| Compound | Space group | Method | Formation energy from the elements [eV atom⁻¹] |
|---|---|---|---|
| BaSrPt4 | F-43m | ML-DFT (r2SCAN) | -0.87 |
| CdIn2Se2S2 | P-42m | ML-r2SCAN+rVV10 | -0.73 |
| AlCuGe2Te2Pt4 | Cm | ML-DFT (r2SCAN) | -0.46 |
| LuV30Ni31 | R-3 | ML-DFT (r2SCAN) | -0.17 |
| Ta4BiC2As | P-6m2 | ML-DFT (r2SCAN) | -0.45 |
| Mg4NbRh4Ga | Cmmm | ML-DFT (PBEsol) | -0.49 |
| Lu7WB24O48 | P1 | ML-DFT (r2SCAN) | -2.83 |
| Mg2HgCdS4 | Pc | ML-r2SCAN+rVV10 | -1.07 |